Crystal; Symmetry; Functional; Estimated hydrostatic deformation potential of the gap (dE_g/dlnV) [eV]
Bi2MgVO6; #14; ML-r2SCAN+U; 1.7